{"compound": "hexagonal HfOsB₄", "space_group": "P6/mmm", "method": "ML-DFT-r2SCAN", "lowest plasmon [eV]": 23.4}
{"compound": "tetragonal Li₂AgSbS₄", "space_group": "I4̄", "method": "ML-DFT-r2SCAN", "reflectance below the gap": 0.157}
{"compound": "orthorhombic MnGa₂", "space_group": "Cmcm", "method": "ML-r2SCAN+rVV10", "cohesive energy [eV/atom]": 3.33}
{"compound": "trigonal NiPd₆Bi₄Se₄", "space_group": "P3m1", "method": "ML-DFT-r2SCAN", "magnetisation [T]": 0.020}